Machine-learning estimates (not calculations):

Within ML-DFT (r2SCAN), the (010) face of Ag$_{3}$AsS$_{4}$ (Pmn2$_{1}$, #31) (from the bulk band edges) is found to have an ionisation energy of 5.77 eV.
Within ML-r2SCAN+U, bismuth magnesium titanate (Bi2MgTiO6) (R3, rhombohedral) is found to have a bulk elastic modulus of 97 GPa.
Within ML-hybrid DFT (HSE06), TeVF$_{5}$ (C2/c, #15) is found to have a high-frequency dielectric constant of 2.74.
Al$_{4}$ZnCo$_{3}$ (P4/mmm, #123) was studied in ML-DFT (r2SCAN), where its predicted band gap equals 0.00 eV.